Surrogate-model predictions.

We ran ML-r2SCAN on an intermetallic TaPd6Cu5(221) slab (space group Cmmm, orthorhombic) and found that its r²SCAN ΔE_ads(S) is -2.00 eV.
We ran an ML model of the study of adsorption in HSE06+D4 (starting from r2SCAN's structures) on the (301) surface of FeCu7O6 (space group P2/m) and found that its energy of adsorption of CO from the D4-corrected HSE06 hybrid functional is -1.10 eV.